{"formula": "CoAuS2", "sg": "P6_3/mmc", "xc": "ML-r2SCAN", "E_f [eV atom⁻¹]": -0.42}
{"formula": "Re(0001)–single-layer GeSe interface", "xc": "ML-r2SCAN+rVV10", "unrelaxed W_sep [J/m^2]": 2.69}
{"formula": "Hf2BiP", "sg": "P6_3/mmc", "xc": "ML-r2SCAN", "elastic shear modulus [GPa]": 70}
{"formula": "melt-quenched amorphous Ni62N38 (at.%)", "xc": "ML-r2SCAN", "remark": "a learned potential made the glass", "ΔE_form [eV atom⁻¹]": 0.23}
{"formula": "amorphous Ga15Na13Te36S36", "xc": "ML-r2SCAN+rVV10", "remark": "a learned potential made the glass", "elastic modulus [GPa]": 24.6}
{"formula": "CaI2(0001)/trigonal SiO2(10-11) heterojunction, lattice match 2", "xc": "ML-r2SCAN+rVV10 with HSE06 band edges", "ΔEv (film relative to the substrate) [eV]": 3.02}
{"formula": "melt-quenched amorphous Ti43Si23Te7Se27 (at.%)", "xc": "ML-r2SCAN", "remark": "a learned potential made the glass", "static relative permittivity": 17.3}
{"formula": "LaCu2Os2", "sg": "I4/mmm", "xc": "ML-r2SCAN", "plasma energy ħω_p (r2SCAN) [eV]": 3.93}
{"formula": "amorphous Al0.7Hf0.3O1.65 on 4H-SiC", "xc": "ML-r2SCAN with hybrid band edges", "remark": "a learned potential made the glass; this method failed a lab check", "ΔEc (insulator relative to the semiconductor) [eV]": 1.12}
{"formula": "ekanite (Ca2ThSi8O20)", "case": "lithium substituting for calcium (Li(Ca))", "xc": "ML-DD-RSH-CAM", "remark": "further charges may be stable", "E(0/-) - E_VBM [eV]": 3.17}
{"formula": "CaAu3Sn4", "sg": "P4mm", "xc": "ML-r2SCAN+rVV10", "estimated band-gap energy [eV]": 0.00}
{"formula": "Sn3SeN4O17", "sg": "Pccm", "xc": "ML-r2SCAN+rVV10", "elastic shear modulus [GPa]": 23.0}